# A fitted model's guesses for possibly hypothetical materials

We ran ML-DFT-r2SCAN on Co2TaGe (space group P63/mmc) and found that its plasma energy is 2.55 eV.
We ran ML-DFT-r2SCAN on Pt5Pd (space group Cmmm) and found that its plasma energy is 6.99 eV.
When PdHfY4 (space group P6/mmm) is calculated with ML-DFT-r2SCAN, the intraband plasma energy at the r2SCAN level is 2.41 eV.
We ran ML-DFT-r2SCAN on U6Ti2AlTe3 (space group Fm-3m) and found that its plasma energy is 1.92 eV.
When Ca8La7YFe8N16 (space group P-4m2) is calculated with ML-DFT-r2SCAN, the plasma energy is 1.35 eV.
When W2Co3Rh3 (space group Pm) is calculated with ML-DFT-r2SCAN, the plasma energy is 2.63 eV.
When ZrAgGaAl (space group Pmmm) is calculated with ML-DFT-r2SCAN, the plasma energy is 4.92 eV.
We ran ML-DFT-r2SCAN on NbFeIrAl (space group F-43m) and found that its plasma energy is 2.71 eV.
We ran ML-DFT-r2SCAN on Fe3Ir2Pt (space group P4/mmm) and found that its plasma energy is 3.96 eV.
We ran ML-DFT-r2SCAN on CaCu4Au (space group F-43m) and found that its plasma energy is 5.22 eV.
When Ba4Ca3LaCd4 (space group I-43m) is calculated with ML-DFT-r2SCAN, the plasma energy is 1.81 eV.
When FePtSnO6 (space group P4/mnc) is calculated with ML-r2SCAN+U, the plasma energy is 1.06 eV.
When La3Co4Ge4 (space group C2/m) is calculated with ML-DFT-r2SCAN, the plasma energy is 1.66 eV.
We ran ML-DFT-r2SCAN on LaMgAg (space group P-62m) and found that its plasma energy is 3.07 eV.
We ran ML-DFT-r2SCAN on MoNiPt2 (space group I4/mmm) and found that its plasma energy is 4.87 eV.
We ran ML-DFT-r2SCAN on ZrVSn (space group Pnma) and found that its plasma energy is 1.88 eV.